None of the values below was calculated or measured; each is a machine-learned estimate of what the named method would yield. Some random noise has been added.

With the estimated r2SCAN+rVV10 functional, the work of separation (relaxed, with the impurity staying on whichever surface gives the lower energy) for Co2Si-type Ni2Si(210) covered first with O at 9.7 atoms per nm² and then with In(101) (remark: this method has passed no lab check, and failed one on pairs that react) works out to about 1.5 J/m².
Turning to the N vacancy immediately neighbouring a single Mn atom replacing Si in orthorhombic Si2N2O, the estimated HSE06 defect-pair binding energy (all species neutral, positive for attraction) amounts to 3.37 eV.
Going by estimated HSE06, the attachment energy (one extra neutral interstitial joining a neutral cluster, positive if bound) for Si containing the N interstitial attached to a vacant site bordered by two B in substitutional positions should be about 3.6 eV.
Modelling the interface between Pt(001) and La2SiO5(100) (X1 oxyorthosilicate structure) containing 2.9e14 F atoms per square centimetre (remark: not checked against measurements) with estimated r2SCAN, one finds that the film-substrate work of separation (including relaxation, with the impurity remaining on the surface where it is more stable) is 0.8 J/m2.
The value we adopt for the estimated HSE06 pair binding strength (energy by which the neutral pair lies below its separate neutral constituents) of an extra Mn atom between lattice sites directly beside Sn on the Ge sublattice in SiGe is about 0.3 eV.
The estimated HSE06 functional places the neutral binding energy (referenced to the two isolated neutral defects, positive if pairing is favoured) for zinc-blende GaP with one Na atom in place of a host Ga atom sitting right next to an extra Na atom between lattice sites at 2.47 eV.
The estimated HSE06 prediction for the association energy (energy released on pairing, with all species neutral) of Cu on the Ti sublattice adjacent to a single Cl atom replacing O in TiO2 (P42/mnm) is 3.60 eV.
Question: For an interstitial H atom in the first coordination shell of an extra Zn atom between lattice sites in Si (Fd-3m) (remark: all defects neutral), what is the pairwise binding energy in estimated HSE06? Answer: 1.2 eV.
